Estimates, from a fitted model

For each compound: ML-estimated elastic constant C33 [GPa]; ML-estimated heat of formation [eV/atom]; ML-estimated thermal conductivity λ [W/(cm K)]; ML-estimated bulk modulus [GPa]
Sr₂Pt₃Se₈ [R3̄m] = 64 -0.8 0.018 46
Zn₂Cd = 66 -0.01 1.0 56
TaPb₂ = 152 0.09 0.060 77
ErAsO₄ = 346 -2.7 0.09 140
GeIF = 25.2 -1.2 0.012 20
YAg₃ = 114 -0.23 0.42 80
TmCdNi₅ = 253 -0.32 0.31 140
Al2Ce0.05Ho2.95 = 103 -0.44 0.015 64
CaO2 [P63/mmc] = 158 -2.2 0.054 100
Bi₁₀Se₂.₇S₀.₃ = 45.9 -0.14 0.0061 42
CuGe₂ [P6₄22] = 176 0.02 0.36 90
Ca(NaS)₂ = 69 -1.7 0.053 41
Fe₀.₈Ru₀.₂B₁.₉₇ = 412 -0.21 0.21 240
KAsBr₆ [R3̄] = 22.2 -0.74 0.0068 12
germanous oxide (GeO) = 58 -1.4 0.064 40
RbErF4 = 91 -4.0 0.022 48
GaSe₂ = 58 -0.61 0.021 30
Dy₂Mg₃Mo₂H₆O₁₃ = 167 -2.3 0.022 90
RbYO₂ = 157 -3.0 0.041 90
La₆SO₁₂ = 208 -3.5 0.026 120
NiPbS₃ [R3c] = 95 -0.40 0.015 53
Rb₂Li₂Sm₂Se₂O₁₁ = 124 -2.3 0.015 66
Be₂SiSe₄ [R3̄] = 110 -0.80 0.063 63
GaAsO₃.₉S₀.₁ = 92 -1.8 0.037 39
Mg0.063Zr0.063Al0.437Ga0.437N = 318 -1.2 0.09 180
BrMg [P63/mmc] = 54 -1.3 0.10 27
PrCo₂H₂C = 187 -0.36 0.11 120
NTi₃ = 320 -1.1 0.15 160
Re₀.₉₉Se₀.₀₁ = 667 -0.05 0.44 370
Sc₃C₂ = 156 -0.71 0.09 110
YbAsSe4 = 61 -0.8 0.012 34
ScCo₂B₂C = 323 -0.51 0.29 210